{"compound": "orthorhombic Rb2YCl5", "space_group": "#62", "method": "ML-HSE", "predicted least direct gap [eV]": 6.32}
{"compound": "monoclinic Ca2CoTaO6", "space_group": "#14", "method": "ML-r2SCAN+U", "predicted least direct gap [eV]": 2.39}